Approximate values from a learned model (not calculations):

We ran ML-r²SCAN with HSE06 band edges on Ca on the P site in monoclinic Ca1 O6 P2 in C2/m (remark: further charges may be stable) and found that its (+/0) charge transition level above the VBM is 1.58 eV. When the Ge0.875Si0.125–Sn0.125Si0.875 heterointerface, (001) orientation, at the in-plane lattice constant of Si0.96Ge0.04 is calculated with ML-HSE06 + spin-orbit coupling (remark: this method failed a lab check), the barrier height for holes going from Si0.125Ge0.875 to Si0.875Sn0.125 is 0.42 eV. We ran ML-r²SCAN on Nb5O6 in P63/mcm and found that its shear elastic modulus is 129 GPa. When hexagonal Al1 Fe1 Ga1 Ge1 in P63/mmc is calculated with ML-GGA-PBEsol, the formation energy per atom is -0.17 eV/atom. When VRh on β-Ga2O3(010) is calculated with ML-r²SCAN with HSE06 band edges (remark: this method failed a lab check), the electron injection barrier is 0.32 eV. We ran ML-r²SCAN with HSE06's shift on amorphous Hf67Ga33 oxide (remark: a learned potential made the glass; this method failed a lab check) and found that its predicted Tauc gap is 5.19 eV. When cubic Bi1 Mg1 Ni4 in F-43m is calculated with ML-r²SCAN, the plasma energy is 3.47 eV. We ran ML-r²SCAN with HSE06 band edges on Gd3Si5 on top of N-terminated diamond(001) (remark: this method failed a lab check; 4f levels left out) and found that its electron injection barrier is 3.26 eV. We ran ML-r²SCAN on the (101) facet of tetragonal As1 Br1 Cd4 Se2 in I-4 and found that its E_surf is 0.34 J/m². When the (11-23) facet of rhombohedral Cu1 O3 Sc1 in R-3c is calculated with ML-r²SCAN, the E_surf is 1.32 J/m². We ran ML-HSE on monoclinic Br4 Hg1 Rb1 Tl1 in P21/m and found that its predicted E_gap is 3.42 eV. When a neutral missing Ga atom in orthorhombic Ga3 Ge9 Y4 in Pmma (Ga-rich) is calculated with ML-r²SCAN, the E_form is 0.69 eV. We ran ML-r²SCAN+rVV10 on the (123) facet of orthorhombic Ag2 Al6 S1 in Immm and found that its E_surf is 0.81 J/m². We ran ML-r²SCAN+rVV10 with HSE06 band edges on cubic perovskite RbCaF3(110) covered by tetragonal TiAl3(112) (remark: this method failed a lab check) and found that its electron injection barrier is 2.10 eV. When monoclinic In1 Na3 Se6 Y2 in C2/m is calculated with ML-r²SCAN, the formation energy per atom is -1.64 eV/atom. When amorphous Ga61Mg30Sc9 oxide is calculated with ML-r²SCAN (remark: a learned potential made the glass), the energy of formation is -2.51 eV/atom.